Task: estimate the ML-r2SCAN result for Th4Sc6As2W4C11 (105) [I4/mmm, no. 139].
Answer: surface energy 1.69 J/m2